Predictions of a model fitted to DFT for real and hypothetical materials:

At the ML-r2SCAN+rVV10 level, germanium-tellurium-selenium glass (41 at.% Ge, 27 at.% Te and 32 at.% Se) (remark: a learned potential made the glass) shows a Young's modulus of 24.4 GPa.
According to ML-r2SCAN+rVV10, Al23Sr21.2O55.8 glass (remark: a learned potential made the glass) has a Young's modulus of 77 GPa.
According to ML-r2SCAN+rVV10, amorphous Hf72Ga14Zr11Al3 oxide (remark: a learned potential made the glass) has a Young's modulus of 145 GPa.
According to ML-DFT (r2SCAN), amorphous Co53Fe32B15 (remark: a learned potential made the glass; the modulus is about 15% above a fully relaxed glass's) has a Young's modulus of 169 GPa.
According to ML-r2SCAN+rVV10, Zn19.3In17.1Al5.3Ga2.2O56.1 glass (remark: a learned potential made the glass) has a Young's modulus of 103 GPa.
At the ML-r2SCAN+rVV10 level, Hf29.3Si4O66.7 glass (remark: a learned potential made the glass) shows a Young's modulus of 140 GPa.
At the ML-r2SCAN+rVV10 level, Hf26.7La4.5B3.5O65.3 glass (remark: a learned potential made the glass) shows a Young's modulus of 129 GPa.
According to ML-r2SCAN+rVV10, amorphous Sn19Se81 (remark: a learned potential made the glass) has a Young's modulus of 15.5 GPa.
According to ML-r2SCAN+rVV10, Si20.9Mg11B6.1O62 glass (remark: a learned potential made the glass) has a Young's modulus of 71 GPa.
According to ML-r2SCAN+rVV10, amorphous Hf78Zr22 oxynitride with 50% N (remark: a learned potential made the glass) has a Young's modulus of 163 GPa.
At the ML-r2SCAN+rVV10 level, Hf24.5La11.8K4.5O39.7N19.5 glass (remark: a learned potential made the glass) shows a Young's modulus of 103 GPa.
At the ML-r2SCAN+rVV10 level, arsenic-tellurium-selenium glass (36 at.% As, 50 at.% Te and 14 at.% Se) (remark: a learned potential made the glass) shows a Young's modulus of 18.3 GPa.
At the ML-DFT (r2SCAN) level, non-crystalline gold-titanium-molybdenum-boron (68 at.% Au, 15 at.% Ti, 8 at.% Mo and 9 at.% B) (remark: a learned potential made the glass; the modulus is about 15% above a fully relaxed glass's) shows a Young's modulus of 84 GPa.
At the ML-r2SCAN+rVV10 level, Ta27.83Zr0.86O71.31 glass (remark: a learned potential made the glass) shows a Young's modulus of 93 GPa.
According to ML-DFT (r2SCAN), amorphous Ta56B25Cu19 (remark: a learned potential made the glass; the modulus is about 15% above a fully relaxed glass's) has a Young's modulus of 189 GPa.
According to ML-r2SCAN+rVV10, amorphous Sn13In6Se75Te6 (remark: a learned potential made the glass) has a Young's modulus of 17.8 GPa.
At the ML-r2SCAN+rVV10 level, HZO glass (Zr:Hf = 98:2) (remark: a learned potential made the glass) shows a Young's modulus of 141 GPa.
According to ML-r2SCAN+rVV10, Si30.4Al8.6O35.4N25.6 glass (remark: a learned potential made the glass) has a Young's modulus of 155 GPa.
At the ML-r2SCAN+rVV10 level, amorphous Te62La29Ni9 oxide (remark: a learned potential made the glass) shows a Young's modulus of 46.6 GPa.
According to ML-r2SCAN+rVV10, Si0.758C0.242:H glass (38 at.% H, ρ = 2.097 g/cm³) (remark: a learned potential made the glass) has a Young's modulus of 86 GPa.
According to ML-r2SCAN+rVV10, amorphous Y72Al24Zr4 oxide (remark: a learned potential made the glass) has a Young's modulus of 117 GPa.
According to ML-r2SCAN+rVV10, amorphous In37Mg29Zn25Ga9 oxide (remark: a learned potential made the glass) has a Young's modulus of 109 GPa.
At the ML-r2SCAN+rVV10 level, titanium-antimony-tellurium glass (7 at.% Ti, 57 at.% Sb and 36 at.% Te) (remark: a learned potential made the glass) shows a Young's modulus of 27.0 GPa.
At the ML-DFT (r2SCAN) level, non-crystalline cobalt-tungsten-phosphorus (66 at.% Co, 13 at.% W and 21 at.% P) (remark: a learned potential made the glass; the modulus is about 15% above a fully relaxed glass's) shows a Young's modulus of 181 GPa.
At the ML-r2SCAN+rVV10 level, amorphous In48Ta37Sn15 oxide (remark: a learned potential made the glass) shows a Young's modulus of 107 GPa.
According to ML-r2SCAN+rVV10, Hf31.3Mg5.8Y4.1O27N31.7 glass (remark: a learned potential made the glass) has a Young's modulus of 152 GPa.
According to ML-r2SCAN+rVV10, gallium-germanium-tellurium glass (7 at.% Ga, 69 at.% Ge and 24 at.% Te) (remark: a learned potential made the glass) has a Young's modulus of 57 GPa.
According to ML-r2SCAN+rVV10, Ti27.8Ba8.3O63.9 glass (remark: a learned potential made the glass) has a Young's modulus of 89 GPa.
According to ML-r2SCAN+rVV10, amorphous Si46B31Ni23 oxide (remark: a learned potential made the glass) has a Young's modulus of 51.4 GPa.
According to ML-r2SCAN+rVV10, Sn20.8Si10Zn3.8O65.4 glass (remark: a learned potential made the glass) has a Young's modulus of 98 GPa.
According to ML-r2SCAN+rVV10, amorphous Te58Ti22Ta20 oxide (remark: a learned potential made the glass) has a Young's modulus of 62 GPa.
According to ML-r2SCAN+rVV10, Si0.33C0.549N0.121:H glass (9 at.% H, ρ = 1.949 g/cm³) (remark: a learned potential made the glass) has a Young's modulus of 124 GPa.